Machine-learning estimates, not calculations

Formula & Functional & Remark & Result \\
\hline
Pm-3m PbTiO3(100) on I-4 ZnGa2Se4(100) & ML-estimated r²SCAN+rVV10 & - & work of separation per unit area 0.34 J m-2 \\
orthorhombic PdSi(101) grown on tetragonal HfO2(101) & ML-estimated r²SCAN+rVV10 & this method failed a lab check: work of separation & work of separation per unit area 0.93 J m-2 \\
P63/mmc Ti(0001) on Fd-3m LaRu2(100) & ML-estimated r²SCAN+rVV10 & - & work of separation per unit area 4.26 J m-2 \\
orthorhombic BaPd(010) grown on C15 YRh2(111) & ML-estimated r²SCAN+rVV10 & - & work of separation per unit area 1.84 J m-2 \\
SiO2(101) (I-42d) grown on orthorhombic Si2N2O(010) & ML-estimated r²SCAN+rVV10 & - & work of separation per unit area 2.88 J m-2 \\
Hf(0001)–WSi-ended W5Si3(110) interface & ML-estimated r²SCAN+rVV10 & this method has passed no lab check, and failed one on pairs that react & interface separation energy 4.4 J m-2 \\
Pm-3m TmAu(110) on P42/mnm SnO2(110) & ML-estimated r²SCAN+rVV10 & this method failed a lab check: work of separation & work of separation per unit area 2.88 J m-2 \\
Pm-3m KZnF3(100) on F-43m SiGe(110) & ML-estimated r²SCAN+rVV10 & - & work of separation per unit area 0.91 J m-2 \\
L21 Co2FeAl(110) grown on tetragonal V8N(110) & ML-estimated r²SCAN+rVV10 & - & work of separation per unit area 4.5 J m-2 \\
Fm-3m BaSe(100) on P212121 Ag2GeO3(001) & ML-estimated r²SCAN+rVV10 & - & work of separation per unit area 1.16 J m-2 \\
cubic TiN(100) grown on cubic Cs2GeF6(110) & ML-estimated r²SCAN+rVV10 & this method failed a lab check: work of separation & work of separation per unit area 0.57 J m-2 \\
hexagonal NbSe2(0001) grown on tetragonal Cu2HgSiTe4(001) & ML-estimated r²SCAN+rVV10 & this method failed a lab check: work of separation & work of separation per unit area 0.44 J m-2 \\
P6/mmm NbB2(10-11) on P63mc ZnO(10-10) & ML-estimated r²SCAN+rVV10 & this method failed a lab check: work of separation & work of separation per unit area 1.53 J m-2 \\
MoSi2-type TaNi2(001) grown on cubic HfRu(110) & ML-estimated r²SCAN+rVV10 & - & work of separation per unit area 4.59 J m-2 \\
orthorhombic TiGe2(010) grown on cubic BP(110) & ML-estimated r²SCAN+rVV10 & this method failed a lab check: work of separation & work of separation per unit area 2.24 J m-2 \\
bcc Ra(110) grown on orthorhombic YF3(010) & ML-estimated r²SCAN+rVV10 & this method failed a lab check: work of separation & work of separation per unit area 0.47 J m-2 \\
cubic FeNi3(111) grown on trigonal Sc2C(01-11) & ML-estimated r²SCAN+rVV10 & - & work of separation per unit area 3.28 J m-2 \\
Pnma IrGe(001) on P-4m2 AlInP2(001) [zincblende (100)] & ML-estimated r²SCAN+rVV10 & this method failed a lab check: work of separation & work of separation per unit area 1.86 J m-2 \\
P42/mmc PtS(101) on Fm-3m SnTe(100) & ML-estimated r²SCAN+rVV10 & - & work of separation per unit area 1.04 J m-2 \\
P4/mmm MnPt(001) on Pm-3m LuMg(100) & ML-estimated r²SCAN+rVV10 & - & work of separation per unit area 3.57 J m-2 \\
P-3m1 Co2AlSi2(0001) on Pnnm OsSb2(010) & ML-estimated r²SCAN+rVV10 & this method failed a lab check: work of separation & work of separation per unit area 1.81 J m-2 \\
rhombohedral Y6WO12(01-12) grown on zircon-type YVO4(110) & ML-estimated r²SCAN+rVV10 & - & work of separation per unit area 1.68 J m-2 \\
I4/m Ti5Se4(100) on I4/mcm Ir3Si(101) & ML-estimated r²SCAN+rVV10 & - & work of separation per unit area 2.25 J m-2 \\
orthorhombic W2C(101) grown on B20 PdGa(111) & ML-estimated r²SCAN+rVV10 & - & work of separation per unit area 3.66 J m-2 \\
half-Heusler LiAlSi(110) grown on orthorhombic Sr3GeO(001) & ML-estimated r²SCAN+rVV10 & - & work of separation per unit area 0.83 J m-2 \\
trigonal Tm2O2S(01-11) grown on tetragonal Rb2HgO2(001) & ML-estimated r²SCAN+rVV10 & - & work of separation per unit area 0.27 J m-2 \\
C2/m NbAs2(20-1) on Pm-3m TmAu(110) & ML-estimated r²SCAN+rVV10 & - & work of separation per unit area 2.5 J m-2 \\
orthorhombic PbCl2(001) grown on cubic MgS(100) & ML-estimated r²SCAN+rVV10 & - & work of separation per unit area 0.38 J m-2 \\
tetragonal FePt(001) grown on trigonal La2O3(0001) & ML-estimated r²SCAN+rVV10 & this method failed a lab check: work of separation & work of separation per unit area 1.54 J m-2 \\
fcc Al(110) grown on perovskite GdScO3(110) & ML-estimated r²SCAN+rVV10 & this method failed a lab check: work of separation & work of separation per unit area 1.47 J m-2 \\
hexagonal Nb4AlC3(0001) grown on hexagonal MoC(11-20) & ML-estimated r²SCAN+rVV10 & - & work of separation per unit area 4.74 J m-2 \\
cubic Fe(110) grown on anti-ThCr2Si2-type La2BiO2(103) & ML-estimated r²SCAN+rVV10 & - & work of separation per unit area 1.86 J m-2 \\